Calculated results with some random noise added

According to approximate HSE06, the Sr<sub>Hf</sub>–Y<sub>Hf</sub> complex in ferroelectric orthorhombic hafnium oxide has a (-1/-3) level relative to the valence band maximum of 1.51 eV. At the approximate HSE06 level, the Li<sub>Ga</sub>–Ti<sub>Ga</sub> complex in monoclinic gallium oxide shows a (0/-1) level relative to the valence band maximum of 1.21 eV. At the approximate HSE06 level, the point defect La<sub>Zr</sub> in monoclinic ordered Hf<sub>0.5</sub>Zr<sub>0.5</sub>O<sub>2</sub> (Pc, monoclinic) (ordered mixed crystal) (remark: the host may rearrange around La_Zr(+1); the host may rearrange around La_Zr(+2)) shows a (+2/+1) level relative to the valence band maximum of 0.21 eV.